These calculated values have been blurred a little, so none is exact.

The table lists the approximate HSE06 binding energy (positive if they attract) (between neutral defects) for a V_{Hf}-Ti_{Hf} pair in HfO2 (No. 29) (remark: the host may rearrange around Ti_Hf–v_Hf(0); Ti_Hf–v_Hf can rearrange into a lower defect; v_Hf(0) can rearrange into a lower defect; the host may rearrange around v_Hf(0); v_Hf can rearrange into a lower defect) as about 0.44 eV.
With the approximate HSE06 functional, the binding energy (positive if they attract) (between neutral defects) for a N_{O}-Al_{Ga} pair in ZnGaInO4 (No. 10, ordered alloy structure) works out to about 0.04 eV.
This section concerns Si on Ge's site next to Si on Ge's site in diamond-cubic Ge (Fd-3m), whose binding energy (positive if they attract) (between neutral defects) in approximate HSE06 is -0.42 eV.
Modelling Mg on Si's site next to O on C's site in 4H-SiC (P63mc) with approximate HSE06, one finds that the binding energy (positive if they attract) (between neutral defects) is about 6.4 eV.
Turning to a S_{C}-Be_{Si} pair in 4H-SiC (No. 186), the approximate HSE06 binding energy (positive if they attract) (between neutral defects) amounts to about 7.27 eV.
What does approximate HSE06 give for the binding energy (positive if they attract) (between neutral defects) of Li on Zn's site next to Li on Zn's site in wurtzite ZnO (P63mc) (remark: a level of Li_Zn(0) may be missing; Li_Zn probably holds its hole too weakly here)? about 0.1 eV.
Turning to a Cl_{S}-Ag_{Zn} pair in zincblende ZnS, the approximate HSE06 binding energy (positive if they attract) (between neutral defects) amounts to 2.97 eV.
Modelling a N_{i}-Sn_{Hf} pair in monoclinic HfO2 (No. 14) (remark: N_i can rearrange into a lower defect) with approximate HSE06, one finds that the binding energy (positive if they attract) (between neutral defects) is about 0.81 eV.
The approximate HSE06 result for the binding energy (positive if they attract) (between neutral defects) of an Y_{Zr}-Al_{Zr} pair in m-ZrO2 (remark: the host may rearrange around Al_Zr–Y_Zr(0)) is 1.25 eV.
Property: binding energy (positive if they attract) (between neutral defects); system: a H_{i}-H_{i} pair in rutile TiO2 (remark: sensitive to the host's soft mode); approximate HSE06 value: 0.22 eV.
Approximate HSE06 predicts the binding energy (positive if they attract) (between neutral defects) for a H_{i}-V_{O} pair in HfSiO4 (No. 141) to be about 1.98 eV.
